# Estimates from a network trained on simulations for known or invented materials (not calculations)

Calculations on P-3m1 TiSe2(0001) on P63/mcm Hf5Al3N(10-10) with ML-r²SCAN+rVV10 (remark: this method failed a lab check) yield a W_sep of 1.63 J/m2.